ML-DFT (r2SCAN) gives a ScIn3/Cd2SeTe (110) Schottky contact an interface energy of -0.04 J m⁻².